Surrogate-model predictions

| Formula | Functional | Remark | Result |
|---|---|---|---|
| CaAg(001)/YPd₃(100) interface | estimated r2SCAN+rVV10 | - | work of separation per unit area 2.86 J/m² |
| Gd₂BiO₂(101)/MgAl₂C₂(0001) interface | estimated r2SCAN+rVV10 | this method failed a lab check: work of separation | work of separation per unit area 0.97 J/m² |
| V(110) on NiSi2(111) (fluorite structure) | estimated r2SCAN+rVV10 | this method has passed no lab check, and failed one on pairs that react | interface separation energy 4.03 J/m² |
| ScAlN₂(110) [wurtzite (10-10)]/Rb₂PtCl₆(110) interface | estimated r2SCAN+rVV10 | - | work of separation per unit area 0.79 J/m² |
| Re(0001) on CaZrO3(001) (orthorhombic perovskite structure) | estimated r2SCAN+rVV10 | this method failed a lab check: a work of adhesion's change between two substrates | interface separation energy 1.61 J/m² |
| CuAu₃(110)/Ni₃N(0001) interface | estimated r2SCAN+rVV10 | - | work of separation per unit area 3.18 J/m² |
| MnP-structured PtSi(111) covered by Rh(111) | estimated r2SCAN+rVV10 | this method has passed no lab check, and failed one on pairs that react | interface separation energy 3.84 J/m² |
| P42/mmc PtS(112) on Fddd RuAl2(101) | estimated r2SCAN+rVV10 | - | work of separation per unit area 2.67 J/m² |
| Pmmn Cu3Al(001) on Fd-3m LiZn(111) | estimated r2SCAN+rVV10 | - | work of separation per unit area 1.84 J/m² |
| scheelite-structured SrMoO₄(001) covered by CoAl(110) | estimated r2SCAN+rVV10 | this method failed a lab check: a work of adhesion's change between two substrates | interface separation energy 0.76 J/m² |
| FePt(001)/Ni₃B(011) interface | estimated r2SCAN+rVV10 | - | work of separation per unit area 4.33 J/m² |
| PtS(110)/CaSnF₆(112̄0) interface | estimated r2SCAN+rVV10 | - | work of separation per unit area 0.46 J/m² |